ML estimates for possibly hypothetical materials (not simulated directly).

We ran ML-r2SCAN on Zr6Sc6AlGa23Cu3 (I4mm) and found that its shear modulus is 68 GPa.

We ran ML-PBEsol on Ni12ZnB5 (Immm) and found that its shear modulus is 101 GPa.

We ran ML-r2SCAN on Tl3LuMg4Zn6Mn2Sc2S18 (R-3m) and found that its shear modulus is 33.9 GPa.

We ran ML-PBEsol on Ti9Cd9Al2 (P42/m) and found that its shear modulus is 45.5 GPa.

When Ti2Mn3Sb (P-3m1) is calculated with ML-r2SCAN, the shear modulus is 50 GPa.

We ran ML-r2SCAN on Zn2Cu5PdSeO9 (R3m) and found that its shear modulus is 39.3 GPa.

We ran ML-r2SCAN+rVV10 on CuSe4H2O4·3H2O (Cc) and found that its shear modulus is 10.9 GPa.

When RuIr3 (I4/mmm) is calculated with ML-r2SCAN, the shear modulus is 235 GPa.

When Zr2Tl3InSnO11 (P2_1/c) is calculated with ML-r2SCAN+rVV10, the shear modulus is 75 GPa.

We ran ML-r2SCAN on YTiTe2S2 (P1) and found that its shear modulus is 16.3 GPa.

When TlSnF3 (R3c) is calculated with ML-r2SCAN+U, the shear modulus is 6.0 GPa.

When Bi4Ga2O9 (P2_1/c) is calculated with ML-r2SCAN, the shear modulus is 30.8 GPa.